Estimates for ideal, clean interfaces

Formula  Functional  Remark  Work of separation [J/m2]
P4/mmm CuAu (110)/C2 Ni₅Ge₃ (100) interface  surrogate r²SCAN+rVV10  -  2.83
I4/mmm protactinium (101)/Pm3̄m ErMg (100) interface  surrogate r²SCAN+rVV10  -  2.54
I4/mmm SrGa₄ (101)/P3̄m1 neodymium oxide (011̄1) interface  surrogate r²SCAN+rVV10  this method failed a lab check: work of separation  1.11
Cmcm Pd₃S (001)/R3̄m potassium bismuth sulfide (112̄0) interface  surrogate r²SCAN+rVV10  this method failed a lab check: work of separation  1.22
P4/nmm ZrSiS(001) on I-4 ZnAl2Se4(001)  surrogate r²SCAN+rVV10  this method failed a lab check: work of separation  0.28
I4/mmm In(101) on I-42d CuInSe2(103)  surrogate r²SCAN+rVV10  this method failed a lab check: work of separation  0.92
C2/m Gd₃BiO₃ (100)/I4₁/a SrZnF₄ (001) interface  surrogate r²SCAN+rVV10  -  1.2
I4/mmm NbPd₃ (001)/Fd3̄m MgCu₂ (110) interface  surrogate r²SCAN+rVV10  -  3.49